| Compound | Symmetry | System | Method | Remark | Result |
|---|---|---|---|---|---|
| Al | I4/mmm | dilute Ge solute | ML-r²SCAN | - | heat of solution from its element 0.63 eV |
| film of TcBa on a-Al2O3 | - | - | ML-r²SCAN | a learned potential made the glass; this method failed a lab check | effective work function 3.27 eV |
| Zr2Ag on Ge(001) | - | - | ML-r²SCAN | - | interface energy -1.11 J/m² |
| film of Zr3In on CdTe(110) | - | - | ML-r²SCAN with HSE06 band edges | this method failed a lab check | electron barrier -0.04 eV |